- amorphous MgxBe1−xO (x = 0.7)/germanium heterojunction: ML-r²SCAN with hybrid band edges (remark: a learned potential made the glass; this method failed a lab check) ΔEc (Mg0.7Be0.3O1 relative to Ge) 2.80 eV
- amorphous Ca0.9Sc0.1O1.05/1L-WS2 heterojunction: ML-r²SCAN with hybrid band edges (remark: a learned potential made the glass; this method failed a lab check) ΔEc (Ca0.9Sc0.1O1.05 relative to WS2) 2.86 eV
- amorphous Al0.5Zr0.5O1.5N0.17/germanium heterojunction: ML-r²SCAN with hybrid band edges (remark: a learned potential made the glass; this method failed a lab check) ΔEc (Al0.5Zr0.5O1.5N0.17 relative to Ge) 2.21 eV
- amorphous Ti0.7Y0.3O1.85/InAlAs2 heterojunction: ML-r²SCAN with hybrid band edges (remark: a learned potential made the glass; this method failed a lab check) ΔEc (Ti0.7Y0.3O1.85 relative to InAlAs2) 0.72 eV
- amorphous Nb0.9Zr0.1O2.45/gallium nitride heterojunction: ML-r²SCAN with hybrid band edges (remark: a learned potential made the glass; this method failed a lab check) ΔEc (Nb0.9Zr0.1O2.45 relative to GaN) 0.80 eV
- amorphous NLaO4 on 4H-SiC: ML-r²SCAN with hybrid band edges (remark: a learned potential made the glass; this method failed a lab check) ΔEc (NLaO4 relative to 4H-SiC) 0.66 eV
- amorphous Zn0.8Nb0.2O1.8N0.2/4H-SiC heterojunction: ML-r²SCAN with hybrid band edges (remark: a learned potential made the glass; this method failed a lab check) ΔEc (Zn0.8Nb0.2O1.8N0.2 relative to 4H-SiC) -0.27 eV
- amorphous Si0.6Be0.4O1.37N0.15 on GaAs: ML-r²SCAN with hybrid band edges (remark: a learned potential made the glass; this method failed a lab check) ΔEc (Si0.6Be0.4O1.37N0.15 relative to GaAs) 3.61 eV